# Predictions of a model fitted to DFT for materials that may not exist (not calculations)

Compound	Space group	Method	Result
Be4B6O12S	I-43m, No. 217	ML-r2SCAN	static dielectric constant 7
rhombohedral LaAlO3(11-20) on top of tetragonal K2PdCl4(100)	-	ML-r2SCAN+rVV10 with HSE06 band edges	VBO (LaAlO3 − K2PdCl4) -0.4 eV